Machine-learning estimates, not calculations

Task: estimate the surrogate r2SCAN+rVV10 result for a film of I4/mmm TiH2(101) on P6_3mc CdSe(10-10) (remark: this method failed a lab check: work of separation).
Answer: work of separation (WoS) 0.79 J m-2

Q: What does surrogate r2SCAN+rVV10 give for Pm-3m LuPd(110) on P63/mmc Zr(10-11)?
A: The work of separation (WoS) is 2.79 J m-2.

Task: estimate the surrogate r2SCAN+rVV10 result for a film of I4/mcm TiSb2(101) on P-3m1 BaMg2As2(10-11) (remark: this method failed a lab check: work of separation).
Answer: work of separation (WoS) 0.71 J m-2

Task: estimate the surrogate r2SCAN+rVV10 result for a film of Fd-3m TiW(111) [bcc (111)] on P4/mbm V3B2(110).
Answer: work of separation (WoS) 5.27 J m-2

Task: estimate the surrogate r2SCAN+rVV10 result for a film of Imma BaAg2(011) on Fm-3m ThSe(100).
Answer: work of separation (WoS) 0.81 J m-2

Q: What does surrogate r2SCAN+rVV10 give for PdSi(111) (MnP structure) covered by RuAl(110) (remark: this method has passed no lab check, and failed one on pairs that react)?
A: The interfacial cleavage energy is 3.59 J m-2.

Task: estimate the surrogate r2SCAN+rVV10 result for a film of P6/mmm YbSi2(10-11) on Pnma GdScO3(100) (remark: this method failed a lab check: work of separation).
Answer: work of separation (WoS) 1.26 J m-2

Q: What does surrogate r2SCAN+rVV10 give for a film of Fm-3m LaTe(100) on P6_3/mmc La(0001)?
A: The work of separation (WoS) is 1.22 J m-2.